Rough figures, taken from calculations and perturbed at random

- TiO2 (I41/amd), migration of interstitial Ag, anatase, charge +2, unpaired electrons: 1: approximate r2SCAN energy barrier for diffusion (excluding formation) (in all three dimensions) 1.13 eV
- α-quartz SiO2, nearest-neighbour configuration of C at a site normally held by Si and Zr at a site normally held by Si: approximate HSE06 neutral binding energy 0.35 eV
- Cu2O (Pn-3m), Ti_int in charge state +2, cuprite: approximate r2SCAN (remark: At the lowest form or the saddle a carrier is only weakly bound, and spreads over much of the supercell; The lowest form's or the saddle's largest moves, in the smaller cell and then in HSE06, add up to over 0.8 Å, so HSE06's value is less sure; At the highest saddle the closed shell isn't the lowest electronic state) migration barrier (in all three dimensions) 0.85 eV
- baddeleyite (ZrO2), nearest-neighbor pair of substitutional chlorine on the oxygen sublattice and an Al_Zr substitution: approximate HSE06 0/-1 thermodynamic level (from VBM) 4.6 eV
- β-Ga2O3 (C2/m), Ge_Ga-Si_Ga pair: approximate HSE06 (remark: at or just beyond a band edge in HSE06) (+2/0) level measured from the valence band maximum 4.2 eV
- zinc-blende GaAs (F-43m), Te_As substitutional defect paired with S substituting for As at nearest-neighbour distance: approximate HSE06 (remark: the host may rearrange around S_As–Te_As(0)) +2/0 ionization level above the VBM 1.3 eV
- cubic Y2O3 (Ia-3), 1NN complex of the Hf_Y substitutional defect with a vacancy on the O sublattice: approximate HSE06 binding energy of the +1 complex 0.05 eV
- zircon-type HfSiO4, complex of the Al_Si substitutional defect and a single O vacancy at nearest-neighbour separation: approximate HSE06 binding energy of the complex formed via Al_Si(0) + v_O(+2) → Al_Si–v_O(+2) 1.16 eV
- rock-salt MgO, O monovacancy in the first coordination shell of B on the Mg sublattice: approximate HSE06 (remark: B_Mg–v_O can rearrange into a lower defect) binding energy associated with B_Mg(+1) + v_O(+2) → B_Mg–v_O(+3) 0.62 eV
- quartz-type GeO2, F substituting for O and a vacancy on the O sublattice side by side: approximate HSE06 energy gain upon F_O(-1) + v_O(0) → F_O–v_O(-1) 0.62 eV
- wurtzite AlN (P63mc), Li_Al substitutional defect and Hf on the Al sublattice on neighbouring sites: approximate HSE06 binding energy of the pair in charge state 0 0.85 eV
- baddeleyite-type HfO2, S at a site normally held by O and F substituting for O on neighbouring sites: approximate HSE06 (remark: a level of F_O–S_O may be missing) stabilization energy of the pair in F_O(+1) + S_O(0) → F_O–S_O(+1) 0.14 eV